Values estimated by a neural network for real and hypothetical materials (not simulated directly)

When Mn on Mg's site in Lu2Mg3O6 in C2/c is calculated with ML-r²SCAN with HSE06 band edges (remark: further charges may be stable), the charge-state transition level (0/+) referenced to the VBM is 2.6 eV.